Values estimated by a neural network for materials that may not exist.

We ran ML-r2SCAN+rVV10 on amorphous phosphorus titanium niobium oxide (Ti/(P+Ti+Nb) = 0.28, Nb/(P+Ti+Nb) = 0.13) (remark: a learned potential made the glass) and found that its elastic modulus (E) is 65 GPa.